| crystal | theory | remark | estimated optical gap E_opt from Tauc extrapolation [eV] |
|---|---|---|---|
| amorphous SiBAlOx (Si:B:Al = 78:17:5) | ML-r2SCAN with HSE06's shift | a learned potential made the glass; this method failed a lab check | 7.95 |
| amorphous Hf-Al-O-N (cation ratio Hf:Al = 70:30, N/(N+O) = 0.18) | ML-r2SCAN with HSE06's shift | a learned potential made the glass; this method failed a lab check | 4.19 |
| amorphous AlGeTiOx (Al:Ge:Ti = 74:17:9) | ML-r2SCAN with HSE06's shift | a learned potential made the glass; this method failed a lab check | 4.48 |
| amorphous Ge–Sb–Te (7 at.% Ge, 41 at.% Sb and 52 at.% Te) | ML-r2SCAN with HSE06's shift | a learned potential made the glass; this method failed a lab check | 0.57 |
| amorphous Si72Mg10Sn10Al8 oxide | ML-r2SCAN with HSE06's shift | a learned potential made the glass; this method failed a lab check | 4.97 |
| amorphous Sr67Ca22N11 oxide | ML-r2SCAN with HSE06's shift | a learned potential made the glass; this method failed a lab check | 3.49 |
| amorphous Si43Ti40B9Ir8 oxynitride with 23% N | ML-r2SCAN with HSE06's shift | a learned potential made the glass; this method failed a lab check | 3.56 |
| amorphous HfAlTaOx (Hf:Al:Ta = 69:21:10) | ML-r2SCAN with HSE06's shift | a learned potential made the glass; this method failed a lab check | 5.15 |
| amorphous silicon hafnium oxide (Si₀.₈₇Hf₀.₁₃O₂) | ML-r2SCAN with HSE06's shift | a learned potential made the glass; this method failed a lab check | 6.60 |
| amorphous Nb87Al13 oxide | ML-r2SCAN with HSE06's shift | a learned potential made the glass; this method failed a lab check | 4.20 |
| amorphous BGeSiZnOx (B:Ge:Si:Zn = 57:20:17:6) | ML-r2SCAN with HSE06's shift | a learned potential made the glass; this method failed a lab check | 6.05 |
| amorphous Pb35As24Te41 | ML-r2SCAN with HSE06's shift | a learned potential made the glass; this method failed a lab check | 0.74 |